Surrogate-model predictions for materials that may not exist

## C22H16N2O14 (space group P-3, #147)
ML-r²SCAN+rVV10 results
estimated energy band gap: 2.6 eV